Estimates for ideal, clean interfaces

We ran ML-predicted r2SCAN+rVV10 on an Al(111) [Fm-3m]/Cu<sub>2</sub>GeTe<sub>3</sub>(121) [Imm2] stack and found that its ideal work of separation (W<sub>sep</sub>) is 1.02 J m⁻².
When a Ta<sub>4</sub>N<sub>5</sub>(100) [I4/m]/TiSe(10-10) [P6<sub>3</sub>/mmc] stack is calculated with ML-predicted r2SCAN+rVV10, the ideal work of separation (W<sub>sep</sub>) is 1.82 J m⁻².